crystal & space group & theory & K0 [GPa] \\
\hline
Rb2CoPdO4 & No. 38 & ML-r2SCAN+U & 38.0 \\